Estimates from a network trained on simulations for possibly hypothetical materials.

ML-r²SCAN+rVV10 with HSE06 band edges predicts that Al3Sc(111) on YPO4(100) (zircon structure) has a Schottky barrier height for electrons of 3.0 eV.
ML-r²SCAN+rVV10 with HSE06 band edges gives Zr(0001) on CeO2(110) (fluorite structure) a Schottky barrier height for electrons of 0.6 eV.
ML-r²SCAN+rVV10 with HSE06 band edges predicts that a film of Ag (111) on SiO$_2$ (0001) (quartz type) has a Schottky barrier height for electrons of 2.2 eV.
ML-r²SCAN+rVV10 with HSE06 band edges predicts that a film of Ir (001) on K-terminated cubic perovskite-structured KMgF$_3$ (001) has a Schottky barrier height for electrons of 6.2 eV.
ML-r²SCAN+rVV10 with HSE06 band edges gives Rh(111) on LaScO3(100) (orthorhombic perovskite structure) a Schottky barrier height for electrons of 2.8 eV.
ML-r²SCAN+rVV10 with HSE06 band edges predicts that a film of Cd (0001) on wurtzite-structured BeO (11$\bar{2}$0) has a Schottky barrier height for electrons of 4.5 eV.
ML-r²SCAN+rVV10 with HSE06 band edges predicts that a film of Ca (111) on spinel-structured MgAl$_2$O$_4$ (001) has a Schottky barrier height for electrons of 1.7 eV.
ML-r²SCAN+rVV10 with HSE06 band edges predicts that Nb(110) on Bi2O3(010) (bismite structure) has a Schottky barrier height for electrons of 1.0 eV.
ML-r²SCAN+rVV10 with HSE06 band edges predicts that Be(0001) on TiO2(110) (brookite structure) has a Schottky barrier height for electrons of 0.4 eV.
ML-r²SCAN+rVV10 with HSE06 band edges predicts that a film of Rh (001) on scheelite-structured LiYF$_4$ (112) has a Schottky barrier height for electrons of 4.5 eV.
ML-r²SCAN+rVV10 with HSE06 band edges predicts that a film of Sb (0001) on scheelite-structured BaWO$_4$ (001) has a Schottky barrier height for electrons of 2.6 eV.
ML-r²SCAN+rVV10 with HSE06 band edges gives Tl(0001) on KBr(001) (rock salt structure) a Schottky barrier height for electrons of 2.1 eV.